According to ML-r²SCAN+rVV10 on a learned potential's paths, Inᵢ migration in In₂GaAlTe₄ in C2 (ion charge: 1, path: the easiest) has an Em of 0.36 eV. According to ML-r²SCAN+rVV10 on a learned potential's paths, S migration by the vacancy mechanism in Y2S3 in Pnma (charge: -2, path: the easiest) has an Em of 0.89 eV. According to ML-r²SCAN on a learned potential's paths, nitrogen vacancy migration in Ti₃O₂N₂ in Pmmm (path: the easiest) has an Em of 2.66 eV. At the ML-r²SCAN on a learned potential's paths level, Oᵢ migration in V₂OS₃ in C2/m (path: the easiest) shows an Em of 0.71 eV. At the ML-r²SCAN on a learned potential's paths level, carbon vacancy migration in niobium carbide in Fm3̄m (path: the easiest) shows an Em of 3.56 eV. At the ML-r²SCAN on a learned potential's paths level, zinc vacancy migration in Sr₂PdZn₃ in Pmm2 (path: the easiest) shows an Em of 0.70 eV. According to ML-r²SCAN on a learned potential's paths, N migration by the vacancy mechanism in K2Hf4Ta2N9 in C2/m (path: the easiest) has an Em of 2.24 eV. According to ML-r²SCAN on a learned potential's paths, silver vacancy migration in Zr₂AgCd in P4mm (path: the easiest) has an Em of 0.65 eV. According to ML-r²SCAN on a learned potential's paths, oxygen vacancy migration in Ta₆O₁₃ in C2/m (path: the easiest) has an Em of 1.35 eV. At the ML-r²SCAN+rVV10 on a learned potential's paths level, Biᵢ migration in Ca₂ScZrBi₄ in P2/m (path: the easiest) shows an Em of 0.24 eV. At the ML-r²SCAN+rVV10 on a learned potential's paths level, O migration by the vacancy mechanism in SrZrSiO5 in C2/c (path: the easiest) shows an Em of 0.67 eV. According to ML-HSE06 on a learned potential's paths, cadmium vacancy migration in CdAlPSe in R3m (ion charge: 2, path: the easiest) has an Em of 0.77 eV. At the ML-HSE06 on a learned potential's paths level, O migration by the vacancy mechanism in Ba3CaSb2O9 in C2/c (charge: -2, path: the easiest) shows an Em of 0.49 eV. According to ML-HSE06 on a learned potential's paths, germanium vacancy migration in AlGeTe₃ in R3̄ (ion charge: 1, path: the easiest) has an Em of 1.16 eV. According to ML-r²SCAN on a learned potential's paths, copper vacancy migration in Sr₃Cu₂O₅ in Immm (ion charge: 3, path: the easiest) has an Em of 1.61 eV. At the ML-r²SCAN on a learned potential's paths level, Mg migration by the vacancy mechanism in Mg3SiO5 in I4/mcm (charge: 2, path: the easiest) shows an Em of 0.94 eV. At the ML-HSE06 on a learned potential's paths level, nickel vacancy migration in Zn₇Be₈NiS₁₆ in P1 (ion charge: 1, path: the easiest) shows an Em of 1.35 eV. At the ML-HSE06 on a learned potential's paths level, Al migration by the vacancy mechanism in AlSiCN in R3m (charge: 2, path: the easiest) shows an Em of 2.19 eV. According to ML-r²SCAN on a learned potential's paths, chromium vacancy migration in TbCr₆Ge₆ in Amm2 (path: the easiest) has an Em of 1.53 eV. According to ML-r²SCAN on a learned potential's paths, Seᵢ migration in RbTmZrSe₄ in P1̄ (path: the easiest) has an Em of 0.52 eV. According to ML-r²SCAN on a learned potential's paths, calcium vacancy migration in Ca₂Hf₇O₁₆ in R3̄ (ion charge: 2, path: the easiest) has an Em of 1.35 eV. According to ML-HSE06 on a learned potential's paths, gallium vacancy migration in Pb₂GaSbS₅ in Cmc2₁ (ion charge: 1, path: the easiest) has an Em of 1.17 eV. According to ML-r²SCAN on a learned potential's paths, Siᵢ migration in Co₂IrSi₄ in I4/mmm (path: the easiest) has an Em of 1.13 eV. At the ML-HSE06 on a learned potential's paths level, F migration by the vacancy mechanism in ZnSb2F12 in P-1 (charge: -1, path: the easiest) shows an Em of 0.57 eV.